{"formula": "Ba3Sc2(PO4)4", "sg": "#14", "xc": "ML-DFT (r2SCAN)", "electronic permittivity": 2.97}
{"formula": "BiCuO2", "sg": "#11", "xc": "ML-DFT (r2SCAN)", "electronic permittivity by r2SCAN": 6.59}
{"formula": "Sr2Al2ZnGaP5", "sg": "#36", "xc": "ML-DFT (r2SCAN)", "electronic permittivity": 8.5}
{"formula": "Sc2Cl2(CN2)", "sg": "#164", "xc": "ML-DFT (r2SCAN)", "electronic permittivity by r2SCAN": 4.09}
{"formula": "Ge3SeS4", "sg": "#108", "xc": "ML-r2SCAN and r2SCAN+rVV10", "electronic permittivity": 5.41}
{"formula": "BaPbS2", "sg": "#15", "xc": "ML-DFT (r2SCAN)", "electronic permittivity by r2SCAN": 6.43}
{"formula": "Al2CrV3O12", "sg": "#12", "xc": "ML-PBEsol+U", "electronic permittivity": 6.45}
{"formula": "SbO(PO4)", "sg": "#9", "xc": "ML-DFT (r2SCAN)", "electronic permittivity": 3.03}